ML estimates for real and hypothetical materials (not first-principles results).

We ran ML-DD-RSH-CAM on the Li_Zn defect in zinc telluride (ZnTe) (space group P6₃mc, #186) (remark: further charges may be stable) and found that its transition level above valence band (0/-1) is 0.1 eV.